Properties predicted by machine learning for real and hypothetical materials (not first-principles results):

Ba4Ni2Ga (R-3m); ML-r2SCAN meta-GGA; first (lowest) plasmon energy: 7.9 eV
Ca3Dy4In3Sn12Hg (F-43m); ML-r2SCAN meta-GGA; first (lowest) plasmon energy: 12.9 eV
AlZn4Sb2As2Pd5 (P42mc); ML-r2SCAN meta-GGA; first (lowest) plasmon energy: 15.0 eV
MgFeK (Imma); ML-r2SCAN meta-GGA; first (lowest) plasmon energy: 8.1 eV
BaAl4Si4 (I4/m); ML-r2SCAN meta-GGA; first (lowest) plasmon energy: 13.7 eV
Sc3Cu8Sn3SbPd9 (P4mm); ML-r2SCAN meta-GGA; first (lowest) plasmon energy: 12.3 eV
Ta3V5 (P-3m1); ML-r2SCAN meta-GGA; first (lowest) plasmon energy: 16.0 eV
La4Nb6Zn4Cu3Ni (Amm2); ML-r2SCAN meta-GGA; first (lowest) plasmon energy: 13.6 eV
RhBiSb (C2/m); ML-r2SCAN+rVV10; first (lowest) plasmon energy: 16.7 eV
YNi3Al9 (R32); ML-r2SCAN meta-GGA; first (lowest) plasmon energy: 16.3 eV
Zr5Nb3 (Pmm2); ML-r2SCAN meta-GGA; first (lowest) plasmon energy: 11.5 eV
Pt2CuB (Cmcm); ML-r2SCAN meta-GGA; first (lowest) plasmon energy: 21.0 eV